Estimates for ideal, clean interfaces

[ML-predicted r2SCAN+rVV10] lithium iodide (111)/ε-GaSe(0001) stack: separation work = 0.2 J/m²
[ML-predicted r2SCAN+rVV10] Al3Sc(111) on Nb2C(01−12) (anti-CdI2 structure) (remark: this method has passed no lab check, and failed one on pairs that react): ideal work of separation (W_sep) = 2.95 J/m²
[ML-predicted r2SCAN+rVV10] FeAl3Si2(100)/sodium(110) stack: separation work = 1.05 J/m²
[ML-predicted r2SCAN+rVV10] Hf3Al3C5(0001)/monoclinic alumina(100) stack (remark: this method failed a lab check: work of separation): separation work = 1.14 J/m²
[ML-predicted r2SCAN+rVV10] P63/mmc Cd(0001) on P63/mmc Ti(10-11): separation work = 2.74 J/m²
[ML-predicted r2SCAN+rVV10] LiAlGe(110)/phosphorus pentoxide (100) stack: separation work = 0.44 J/m²
[ML-predicted r2SCAN+rVV10] divanadium carbide (110)/dinickel silicide (001) stack: separation work = 5.37 J/m²
[ML-predicted r2SCAN+rVV10] LaZn(110)/rhombohedral gallium oxide (01-12) stack (remark: this method failed a lab check: work of separation): separation work = 2.4 J/m²